This document contains no calculations or measurements, only machine-learned estimates of what each named method would give. Some random noise has been added.

Here the pair binding energy for the 1NN complex of the Re_Si substitutional defect with the Sb_N substitutional defect in Si3N4 (P63/m) (remark: all defects neutral) is given by surrogate HSE06 as about 2.19 eV.
The surrogate HSE06 result for the capture energy (drop in energy on adding one neutral interstitial to the neutral cluster) of Si (Fd-3m) containing interstitial C attached to the vacancy-dopant cluster Sn4V is 3.9 eV.
Here the pair binding energy for Br at a site normally held by Ge and an interstitial B atom side by side in SiGe (F-43m) (remark: all defects neutral) is given by surrogate HSE06 as 3.92 eV.
If surrogate r2SCAN is used for the In(101)/baddeleyite-type HfO2(-111) interface after the addition of C at 12.2 atoms per nm² (remark: not checked against measurements), the resulting relaxed interfacial work of separation is 0.5 J/m².
